Output of a DFT surrogate (not calculations):

Compound & Symmetry & Case & Functional & Remark & Result \\
\hline
CdP2 & I4122 & Ga on P's site & ML-DD-RSH-CAM & further charges may be stable & transition level ε(-1/0) measured from the VBM 0.80 eV \\
Sc$_8$Ta & I4/mmm & - & ML-r²SCAN & - & predicted electronic band gap 0.00 eV \\
amorphous zinc indium hafnium oxide (In/(Zn+In+Hf) = 0.29, Hf/(Zn+In+Hf) = 0.17) & - & - & ML-r2SCAN+rVV10 & a learned potential made the glass & E 105 GPa \\
amorphous Fe71B19Ga10 & - & - & ML-r²SCAN & a learned potential made the glass & formation energy 0.01 eV per atom \\
KGdBiUO7 & #11 & (12-1)-oriented surface & ML-r²SCAN & - & valence band maximum below the vacuum level 5.53 eV \\
Pd$_7$Se$_2$ (10$\bar{1}$) (P2$_1$/c)/Sr$_2$ZnN$_2$ (001) (I4/mmm) interface & - & - & ML-r2SCAN+rVV10 with HSE06 band edges & this method failed a lab check & Schottky barrier to the conduction band 1.09 eV \\
In$_2$NiSc & I4/mmm & - & ML-r²SCAN & - & B$_0$ 90 GPa \\
Ag (100) (Fm$\bar{3}$m)/Cu$_2$CdSiTe$_4$ (001) (I$\bar{4}$2m) interface & - & - & ML-r2SCAN+rVV10 with HSE06 band edges & this method failed a lab check & Schottky barrier to the conduction band 0.44 eV \\
amorphous Al52Si38Y10 oxide & - & - & an ML model of a learned potential & - & mass density 2.85 g/cm³ \\
W-B-Fe-Sc amorphous alloy (18 at.% B, 14 at.% Fe and 13 at.% Sc, balance W) & - & - & ML-r²SCAN & a learned potential made the glass & formation energy 0.17 eV per atom \\
Ti$_5$Si$_3$ on a ZnO (000$\bar{1}$) substrate & - & - & ML-r2SCAN with HSE06 band edges & this method failed a lab check & Schottky barrier to the conduction band 0.14 eV \\
fcc Ge & - & rhodium dissolved at low concentration & ML-r²SCAN & - & enthalpy of dissolution of the solute from its elemental form -0.48 eV \\
ML PbI$_2$ supported on Os (10$\bar{1}$0) & - & - & ML-r2SCAN+rVV10 & - & unrelaxed work of separation W$_{sep}$ 0.85 J/m2 \\
Nb2AuPt3 & P63/mmc & (21-30) surface & ML-r²SCAN & - & work function 4.72 eV \\
YGa on a ZnS (110) substrate & - & - & ML-r2SCAN with HSE06 band edges & this method failed a lab check & Schottky barrier to the conduction band 0.85 eV \\
a-SiO$_2$/a-HfO$_2$ interface with Dy–W oxide interlayer (cation ratio 75:25) & - & - & ML-r²SCAN & a learned potential made the glass; this method failed a lab check; the HfO2 is largely crystalline & V$_{th}$ shift -0.265 V \\